Estimates, from a fitted model

Columns: ML-estimated static dielectric constant; ML-estimated Debye temperature θ_D [K]; ML-estimated energy gap [electron-volts]; ML-estimated highest Raman-active frequency [cm⁻¹]; ML-estimated incompressibility [GPa]
Nb$_2$Eu$_2$Ti$_3$O$_{14}$ is 38 487 3.38 866 170
KCsP$_2$O$_6$ is 6.3 276 7.12 1197 26
CuLa$_2$Te$_2$S$_2$O$_{14}$ is 10 325 3.34 1183 52
Bi$_2$B$_2$W$_3$SeO$_{17}$ is 24 297 3.31 1248 65
orthorhombic AgTa$_{0.36}$Nb$_{0.64}$O$_3$ (Pbcm) is 370 357 2.79 818 140
Fe$_4$ZnCeCaO$_{10}$ is 22 505 1.70 698 160
Sr$_2$Te$_3$O$_8$ is 12 256 3.81 743 38
KLi$_2$O$_3$H$_3$ is 7.5 427 6.18 3105 25
Cl$_4$O$_5$ is 4.1 176 3.82 976 9
Ba1.7Yb0.3DyNbO6 is 33 409 3.48 787 140
Y$_2$Se$_2$O is 17 290 2.35 442 80
PrMg$_4$B$_3$O$_{10}$ is 10 598 6.15 1348 130
Rb3Si3H9C3N4 is 5.9 356 4.97 2596 28
Co$_3$AsS$_3$ is 18 416 0.53 415 110
Zr$_{0.998}$Al$_{0.002}$SrO$_3$ is 34 544 5.61 763 150
Sc$_2$Lu$_2$Na$_2$TeO$_{10}$ is 16 472 4.09 740 140
TbNiO3 is 22 459 0.33 588 180
NbInV$_6$Sr$_8$O$_{27}$ is 12 393 3.14 939 74
CoFeO2 is 13 460 2.52 549 160
Cu$_2$Er$_2$S$_5$ is 13 272 1.92 366 74
rhombohedral BiSc$_3$In$_4$O$_{12}$ (R32) is 34 445 3.59 685 170
CaSiSnSe$_5$ is 18 204 1.76 424 33
Ru$_3$ZrSr$_4$O$_{12}$ is 33 409 0.59 730 170
Fe$_5$O$_{12}$Sc$_3$ is 20 606 1.97 719 180